Li2Sn2GeS6 (space group C2/m) was studied in ML-r2SCAN shifted to the HSE06 gap, where its birefringence at 589 nm equals 0.43.